Estimated by a model fitted to DFT

Compound & Space group & Case & Functional & Remark & Result \\
\hline
2H-MoS2 & P63/mmc & F on S's site next to Si on S's site & surrogate HSE06 hybrid DFT & shallow levels aren't counted & transition level above valence band (0/-1) 0.61 eV \\
β-Ga$_2$O$_3$ & - & Fe-Co pair (Fe$_\text{Ga}$–Co$_\text{i}$) & ML-predicted HSE06 hybrid DFT & shallow levels aren't counted & transition level above valence band (+1/0) 3.23 eV \\
BN & F-43m & Al-Sr pair (Al$_\text{B}$–Sr$_\text{B}$) & ML-predicted HSE06 hybrid DFT & shallow levels aren't counted & transition level above valence band (0/-1) 1.96 eV \\
bixbyite In$_2$O$_3$ & - & Al-Ca pair (Al$_\text{In}$–Ca$_\text{In}$) & ML-predicted HSE06 hybrid DFT & shallow levels aren't counted & transition level above valence band (+2/+1) 0.13 eV \\